Ag2Ga2Te3Se [C2] by ML-r²SCAN+rVV10 => electron effective mass for density of states calculations 0.081 m_e
TlInI2Br2 [P1] by ML-r²SCAN+rVV10 => electron effective mass for density of states calculations 1.63 m_e
Tl2CdGeBr6 [R3, #146] by ML-r²SCAN+rVV10 => electron effective mass for density of states calculations 0.66 m_e
InSeCl7 [P1] by ML-r²SCAN+U+rVV10 => electron effective mass for density of states calculations 6.4 m_e
C10H10N8Zn [P-1, #2] by ML-r²SCAN+rVV10 => electron effective mass for density of states calculations 7.7 m_e
Te12H12AgCuN3O7 [P-1, #2] by ML-r²SCAN+rVV10 => electron effective mass for density of states calculations 5.3 m_e
C12H20Ca2CuBr6O22 [P-1, #2] by ML-r²SCAN+rVV10 => electron effective mass for density of states calculations 11.6 m_e
KAuC2 [P4/mmm, #123] by ML-DFT-r2SCAN => electron effective mass for density of states calculations 0.86 m_e